| Formula | Theory | Volumetric mass density [g/cm^3] |
|---|---|---|
| amorphous Si–Sc–O (31.9 at.% Si, 1.7 at.% Sc and 66.4 at.% O) | an ML model of a learned potential | 2.22 |